Estimates for ideal, clean interfaces

Pm-3n V<sub>3</sub>Ge(111)/P-3m1 Ba<sub>5</sub>Ta<sub>4</sub>O<sub>15</sub>(0001) by surrogate r²SCAN+rVV10 (remark: this method failed a lab check: work of separation) => work of separation 1.42 J m⁻²
Fm-3m VH2(111) on Cmcm NbB(001) by surrogate r²SCAN+rVV10 => work of separation 3.06 J m⁻²
Pm-3m LuPd(100)/Pnma Sr<sub>3</sub>SiO(010) by surrogate r²SCAN+rVV10 (remark: this method failed a lab check: work of separation) => work of separation 1.45 J m⁻²
F-43m LiAlSi(100) on I41/amd ThCl4(001) by surrogate r²SCAN+rVV10 => work of separation 0.73 J m⁻²